Calculated results with some random noise added

With approximate DFT-HSE06, we obtain for Al on Hf's site next to F on O's site in HfO2 in Pca21 a transition level above valence band (0/-2) of 5.78 eV.
Calculations on the N-B pair (N_i–B_Ga) in GaN (gallium mononitride) with approximate DFT-HSE06 yield a transition level above valence band (+3/+2) of 0.2 eV.